Estimates, from a fitted model

ML-estimated formation energy [eV/atom]
AgSe2: -0.08
Te5Ir2: -0.34
Li0.16Mg0.84: -0.03
Mg0.994Cr5.5Al0.003O0.501: -0.12
CrTi2O6: -2.9
CuNa6SeO7: -1.6
Li2Zn3Pd3: -0.52
BaI3Cl11: -0.9
Pt5Ru2: 0.03
NaTbF4: -4.0
Y0.14Gd1.86O3 (space group Ia-3): -3.8
BaMg(GeO3)2: -2.6
ClBr: -0.12
ZnHg4Te4Se: -0.25
Zn4IrSeS5: -0.78
Cu17C4: 0.29
Cs3Na(WO4)2: -2.3
CMn2: -0.11
Zn2C3N6: 0.01
Al2C3: -0.01
GaAg3As2: -0.07
SnTiS4: -1.0
In5Ag3Te9: -0.33
GeBi: 0.00